# Estimates from a network trained on simulations for known or invented materials

ML-r²SCAN+rVV10 with HSE06 band edges run on Fm-3m BaF2(110) on I4/mmm Ba4Sb2O(001) finished: valence band discontinuity ΔEv (positive if higher in BaF₂) = -6.36 eV
ML-r²SCAN+U+rVV10 and HSE06 run on Ni₂Ba₂RbF₉ [R3m] finished: total (electronic + ionic) dielectric constant = 9.1
an ML model of the study of adsorption in HSE06 (starting from r²SCAN's structures) run on Ga₉Li₃Ge₇(110) slab [P4₂/mnm] finished: DFT-HSE06 adsorption energy of atomic hydrogen = -0.24 eV
ML-r²SCAN with HSE06 band edges run on MgCu₂SiSe₂S₂ [Fmm2], Al substitutional on Si (remark: further charges may be stable) finished: (0/-) acceptor level above the valence band = 0.14 eV
an ML model of the study of a defect (r²SCAN, against HSE06's band edges, with one trapped carrier's self-interaction removed) run on Zn2V2O7 [C2/c], Sn on V's site (remark: further charges may be stable) finished: defect formation energy (DFE) with EF at the center of the band gap, under defect-favoring growth conditions = 2.16 eV
ML-r2SCAN meta-GGA run on BO_x-inserted amorphous SiO₂/HfO₂ (remark: a learned potential made the glass; this method failed a lab check; the HfO2 is largely crystalline) finished: threshold voltage shift ΔVth = -0.140 V
ML-r2SCAN meta-GGA run on Mo₄Cu₄GaIn₃O₂₀ [Pc] finished: Tr(κL)/3 of the isotopically pure material at 300 K (BTE, r2SCAN functional) = 1.42 W/m·K
ML-r²SCAN+rVV10 run on C₅H₈ZnN₃ [C2/m] finished: effective hole mass = 3.4 m_0
ML-r2SCAN meta-GGA run on RhIn₇Zn₄Sc₃Y₅ [P4/mmm] finished: ħω_p = 3.01 eV
ML-r²SCAN+rVV10 run on zirconium hafnium silicon oxynitride glass (Hf/(Zr+Hf+Si) = 0.37, Si/(Zr+Hf+Si) = 0.14, N/(N+O) = 0.38) (remark: a learned potential made the glass) finished: formation energy per atom = -2.79 eV/atom
ML-RPBE run on BiPdCe(101̄2) slab [P6₃/mmc] finished: oxygen adsorption energy calculated with the RPBE functional = -2.00 eV
ML-r²SCAN+rVV10 run on CdSnSe3 [C2221], (011) surface finished: ionization potential = 5.95 eV
ML-r²SCAN+rVV10 with HSE06 band edges run on BeZn₇TeSe₇ [P1], antisite Zn on the Be sublattice (remark: further charges may be stable) finished: (+/0) donor level above the valence band = 0.01 eV
ML-RPBE run on Hf₂SeS₃(0001) slab [P3̄m1] finished: hydrogen adsorption energy calculated with the RPBE functional = 1.23 eV
ML-r²SCAN+rVV10 run on Al₀.₆P₀.₃₄Si₀.₀₆O₁.₈₇ glass (remark: a learned potential made the glass) finished: volumetric mass density = 2.70 g/cm³
ML-HSE06 with spin–orbit coupling run on Ge/Si₀.₅₃₁₂₅Ge₀.₄₀₆₂₅Sn₀.₀₆₂₅ heterostructure on GaAs(110) (remark: this method failed a lab check) finished: valence band discontinuity ΔEv (positive if higher in Ge) = 0.31 eV
ML-GGA-PBEsol run on Co₄NiCuS₈ [F4̄3m] finished: rigidity modulus = 50 GPa
ML-r²SCAN+rVV10 with HSE06 band edges run on monolayer MoSe2 on AuAl2(111) (remark: this method failed a lab check) finished: barrier height ΦBn = 0.64 eV
ML-r²SCAN+rVV10 with HSE06 band edges run on cubic Au(100) on cubic ZnTe(110) (remark: this method failed a lab check) finished: barrier height ΦBn = 1.26 eV
ML-HSE06 hybrid DFT run on Al₇Si₈Bi₃As₄ [Imm2] finished: electronic part of the relative permittivity (εel) = 11.2
ML-r²SCAN+rVV10 run on Ga(010) on PbWO4(101) (scheelite structure) (remark: this method failed a lab check) finished: ideal work of separation (W_sep) = 0.50 J m⁻²
an ML model of a dielectric-dependent hybrid with spin–orbit coupling run on KTa0.5Sb0.5O3/AgTa0.25Nb0.75O3 on YInO3(001) (remark: this method failed a lab check) finished: valence band discontinuity ΔEv (positive if higher in KTa₀.₅Sb₀.₅O₃) = -1.17 eV
ML-r²SCAN+rVV10 run on Sb₀.₆₇S₀.₃₃ glass (remark: a learned potential made the glass) finished: Young's modulus = 26.6 GPa
ML-r²SCAN+rVV10 with HSE06 band edges run on cubic LaSn₃(100) on orthorhombic SrZrO₃(001) (remark: this method failed a lab check) finished: barrier height ΦBn = 0.92 eV